ML estimates for possibly hypothetical materials.

Q: What does ML-HSE give for triclinic KS2F9 (P-1)?
A: The estimated energy band gap is 6.6 eV.

Task: estimate the ML-HSE result for cubic Ge10Se3 (Im-3).
Answer: estimated energy band gap 0.8 eV

Q: What does ML-DD-r²SCANH with spin-orbit coupling give for LaAlF6 (R-3)?
A: The estimated energy band gap is 11.3 eV.

Q: What does ML-HSE give for tetragonal ordered Mg0.8Cd0.2O (I4/mmm)?
A: The estimated energy band gap is 3.5 eV.

Q: What does ML-HSE give for orthorhombic Ba2ZrH8 (Pnma)?
A: The estimated energy band gap is 3.5 eV.

Task: estimate the ML-HSE result for GaTa3N6 (P1).
Answer: estimated energy band gap 2.1 eV

Task: estimate the ML-HSE result for orthorhombic CuNi4As12P (Aea2).
Answer: estimated energy band gap 0.0 eV

Task: estimate the ML-HSE result for monoclinic VP3O9 (Cc).
Answer: estimated energy band gap 3.4 eV

Task: estimate the ML-HSE result for tetragonal TlCr5Se8 (P41).
Answer: estimated energy band gap 0.8 eV

Task: estimate the ML-HSE result for monoclinic Cu3Bi2P2O9(HPO4)(OH)2 (Cc).
Answer: estimated energy band gap 3.7 eV

Task: estimate the ML-HSE result for orthorhombic NiRu2Pt (Pmma).
Answer: estimated energy band gap 0.0 eV

Task: estimate the ML-HSE result for monoclinic Y4S7 (C2).
Answer: estimated energy band gap 1.8 eV